BaLa₃As₃S (P2₁, No. 4) was studied in ML-r2SCAN+rVV10 (remark: without LO-TO splitting), where its highest Γ-point phonon frequency equals 223 cm^-1. Within ML-r2SCAN meta-GGA, Al₄ZrO₈ (C2, No. 5) (remark: without LO-TO splitting) is found to have a highest Γ-point phonon frequency of 881 cm^-1. Ca₂B₅O₉Br (P4̄, No. 81) was studied in ML-r2SCAN meta-GGA (remark: without LO-TO splitting), where its highest Γ-point phonon frequency equals 1334 cm^-1. Within ML-r2SCAN meta-GGA, Sr₂BiMnO₅ (Cmc2₁, No. 36) (remark: without LO-TO splitting) is found to have a highest Γ-point phonon frequency of 639 cm^-1. LiInSiSe₄ (Pnma, No. 62) was studied in ML-r2SCAN meta-GGA (remark: without LO-TO splitting), where its highest Γ-point phonon frequency equals 476 cm^-1. Within ML-r2SCAN meta-GGA, DyCu4Be (P-6m2) (remark: without LO-TO splitting) is found to have a highest Γ-point phonon frequency of 451 cm^-1. BaMoPd (P6₃/mmc, No. 194) was studied in ML-r2SCAN meta-GGA (remark: without LO-TO splitting), where its highest Γ-point phonon frequency equals 217 cm^-1. Ba₄SrSm₂Ni₅PtO₁₈ (P3̄, No. 147) was studied in ML-r2SCAN meta-GGA (remark: without LO-TO splitting), where its highest Γ-point phonon frequency equals 713 cm^-1. Sc₂Ti₃Sn₃ (P6₃/mcm, No. 193) was studied in ML-r2SCAN meta-GGA (remark: without LO-TO splitting), where its highest Γ-point phonon frequency equals 283 cm^-1. Rb2TiAs2Se6 (P-3) was studied in ML-r2SCAN+rVV10 (remark: without LO-TO splitting), where its highest Γ-point phonon frequency equals 311 cm^-1. Within ML-r2SCAN+rVV10, WMoTe₃Se (P3m1, No. 156) (remark: without LO-TO splitting) is found to have a highest Γ-point phonon frequency of 304 cm^-1. Within ML-r2SCAN+U, Fe₅Cu₃W₃O₁₈ (Pbcn, No. 60) (remark: without LO-TO splitting) is found to have a highest Γ-point phonon frequency of 901 cm^-1. Within ML-r2SCAN meta-GGA, Ba₄Hf₃SiO₁₂ (C2/c, No. 15) (remark: without LO-TO splitting) is found to have a highest Γ-point phonon frequency of 902 cm^-1. In₁₀Ga₆N (P3̄1m, No. 162) was studied in ML-r2SCAN meta-GGA (remark: without LO-TO splitting), where its highest Γ-point phonon frequency equals 344 cm^-1. Within ML-r2SCAN+rVV10, Y₄SnSe₇ (I4/mmm, No. 139) (remark: without LO-TO splitting) is found to have a highest Γ-point phonon frequency of 210 cm^-1. Within ML-r2SCAN meta-GGA, Hf15WO32 (P1) (remark: without LO-TO splitting) is found to have a highest Γ-point phonon frequency of 784 cm^-1.